Formula  Symmetry  Functional  Refractive index perpendicular to the c axis at 589 nm
CdSr2Br6  P-31m  ML-r²SCAN+U+rVV10 shifted to the HSE06 gap  1.86
CaTiS3O12  R3c, rhombohedral  ML-r²SCAN shifted to the HSE06 gap  1.75